| Formula | Symmetry | Method | Cohesive energy per atom [eV/atom] |
|---|---|---|---|
| TcTiHo2O7 | I4_1md | ML-r2SCAN | 6.8 |
| Ca3GaSb2Pd | Pnma | ML-r2SCAN | 3.6 |
| VTaMg2TeO8 | I-42m | ML-r²SCAN+rVV10 | 5.7 |
| CuNb2C MAX phase | - | ML-r2SCAN | 6.3 |
| PbYO5As | C2/c | ML-r2SCAN | 5.2 |
| NH4ZnF3 | P-4m2 | ML-r²SCAN+rVV10 | 3.6 |
| Sn3PtRh2Sr3 | P-62m | ML-r2SCAN | 4.2 |
| IrTi2S6 | C2/m | ML-r²SCAN+rVV10 | 5.1 |
| Rh9LaCa2 | R-3m | ML-r²SCAN+rVV10 | 5.4 |
| Mg2Ag2V3 | C2/m | ML-r2SCAN | 3.3 |
| Na2HgF3Cl | P63/m | ML-r²SCAN+rVV10 | 3.2 |
| ZrCoRh2 | Cmm2 | ML-r2SCAN | 5.9 |
| MgGeS2 | Pmc2_1 | ML-r2SCAN | 3.8 |
| Pt2MgB | P6_222 | ML-r2SCAN | 5.4 |
| PdRhTiGe | I-4m2 | ML-r2SCAN | 5.1 |
| V8Ge2C7 | C2/m | ML-r2SCAN | 6.3 |
| Pa2SrS6 | P-31m | ML-r²SCAN+rVV10 | 5.7 |
| AlRh3O6 | P2/m | ML-r2SCAN | 5.2 |
| Hf11Al15C27 | P3m1 | ML-r²SCAN+rVV10 | 6.9 |
| CuLa4Zn3 | I4/mmm | ML-r2SCAN | 3.2 |
| C20F20N6O8Mg | P-1 | ML-r²SCAN+rVV10 | 5.1 |
| Ta2In3Cd | P4/mmm | ML-r2SCAN | 3.9 |
| GaIn5S9 | P6_3cm | ML-r²SCAN+rVV10 | 3.7 |
| SnMnGe2 | P21 | ML-r2SCAN | 3.5 |
| Sr8GaBiO2 | Cmc21 | ML-r2SCAN | 3.4 |
| GaFe3Si2 | P2_12_12_1 | ML-r²SCAN+rVV10 | 4.8 |
| Ga2Ti2O5 | Imma | ML-r2SCAN | 5.7 |
| U3C2Cl2 | P3m1 | ML-r2SCAN | 6.1 |
| MoNbTa4 | C2/m | ML-r2SCAN | 7.4 |
| C2H7O8P2Yb | P-1 | ML-r²SCAN+rVV10 | 4.8 |
| ScAsS4 | P2_1/c | ML-r2SCAN | 4.0 |
| Al4Pt3PdSr2 | P-4m2 | ML-r2SCAN | 4.9 |